These calculated values have been blurred a little, so none is exact

We ran approximate HSE06 on the complex formed by a native O interstitial and a Si dopant on a Ga site (O_{i}–Si_{Ga}) in monoclinic InGaZnO4 [#10] (atomically ordered alloy) and found that its trap level Et − Ev (+/2+) is 0.29 eV.
We ran approximate r²SCAN on Ru migration by the vacancy mechanism in NiSi [Pnma] (orthorhombic, on Ni's site, paired with a vacancy of Ni) and found that its migration energy (Em) parallel to [1 0 0] is 3.21 eV.
We ran approximate HSE06 on the complex formed by an Y dopant on an Al site and a Ga dopant on an Al site (YAl–GaAl) in AlN (remark: at or just beyond a band edge in HSE06) and found that its trap level Et − Ev (-/0) is 6.19 eV.
When the complex formed by a N dopant on an O site and a Ga dopant on an Al site (NO–GaAl) in α-Al2O3 is calculated with approximate HSE06, the trap level Et − Ev (0/+) is 1.67 eV.
When the complex formed by a Zn dopant on a Ga site and a Se dopant on an As site (ZnGa–SeAs) in GaAs is calculated with approximate HSE06, the pairing energy for (Se_{As}-Zn_{Ga})^0 from Se_{As}^+ + Zn_{Ga}^- (positive = bound) is 0.66 eV.
We ran approximate HSE06 on B on Si's site next to a vacancy of O in α-quartz SiO2 [P3221] and found that its pairing energy for (B_{Si}-V_{O})^0 from B_{Si}^0 + V_{O}^0 (positive = bound) is 2.86 eV.
We ran approximate HSE06 on the complex formed by an interstitial H atom and an Al dopant on a Hf site (H_{i}–Al_{Hf}) in orthorhombic HfO2 [#29] and found that its trap level Et − Ev (0/+) is 1.05 eV.
We ran approximate HSE06 on the complex formed by a N dopant on an O site and an In dopant on a Sn site (NO–InSn) in rutile SnO2 and found that its pairing energy for neutral defects (positive = bound) is 0.7 eV.